Task: estimate the ML-r2SCAN result for B-doped Rh at 550 K.
Answer: segregation free energy at grain boundaries (ΔF_seg) -1.20 eV

Q: What does ML-RPBE give for the (201) surface of Zr5Zn (space group P4/mmm)?
A: The adsorption energy of OOH calculated with the RPBE functional is 1.70 eV.